Estimates for ideal, clean interfaces

formula & functional & work of separation [J/m²] \\
\hline
tetragonal MoSi$_2$(101) on tetragonal TiAl(101) & surrogate r²SCAN+rVV10 & 3.4 \\
Cu3Au-type PaIr$_3$(110) on cubic CoGa(110) & surrogate r²SCAN+rVV10 & 4.67 \\
bcc K(111) on rhombohedral Sb(0001) & surrogate r²SCAN+rVV10 & 0.72 \\
β-Ta$_2$N(10-10) on orthorhombic Co$_2$Si(001) & surrogate r²SCAN+rVV10 & 3.95 \\
tetragonal PtS(110) on monoclinic V$_2$O$_5$(001) & surrogate r²SCAN+rVV10 & 0.46 \\
rutile RuO$_2$(100) on bcc Ta(110) & surrogate r²SCAN+rVV10 & 5.36 \\
Fm-3m VH2(111) on Fm-3m YB12(111) & surrogate r²SCAN+rVV10 & 4.89 \\
tetragonal TiAl(001) on orthorhombic HfSi(001) & surrogate r²SCAN+rVV10 & 3.5 \\